These calculated values have been blurred a little, so none is exact.

For the 2D heterostructure Bi2Te2S/MoSe2 (remark: this method failed a lab check: barrier for holes), the band offset VBM(MoSe2) − VBM(Bi2Te2S) at the approximate r2SCAN+rVV10 with HSE06 band edges level of theory is -0.16 eV.
The approximate r2SCAN+rVV10 with HSE06 band edges band offset VBM(PtTe2) − VBM(ZrSeS) for the 2D heterostructure ZrSeS/PtTe2 (remark: unreliable, as it has next to no gap; this method failed a lab check: barrier for holes) is about 1.56 eV.
The approximate r2SCAN+rVV10 with HSE06 band edges value of the band offset VBM(Mo0.5W0.5Se2) − VBM(ZrSeS) for ZrSeS on Mo0.5W0.5Se2 (remark: this method failed a lab check: barrier for holes) is about 0.8 eV.
If you need the band offset VBM(HfSe2) − VBM(SrFI) for the 2D heterostructure SrFI/HfSe2 (remark: this method failed a lab check: barrier for holes), approximate r2SCAN+rVV10 with HSE06 band edges gives 1.31 eV.
Q: What is the approximate r2SCAN+rVV10 with HSE06 band edges band offset VBM(SrFI) − VBM(BiOCl) for the 2D heterostructure BiOCl/SrFI (remark: this method failed a lab check: barrier for holes)? A: 0.6 eV.
Based on approximate r2SCAN+rVV10 with HSE06 band edges, the band offset VBM(GeBi2Te4) − VBM(PbI2) for the 2D heterostructure PbI2/GeBi2Te4 (remark: this method failed a lab check: barrier for holes) is estimated at about 1.41 eV.
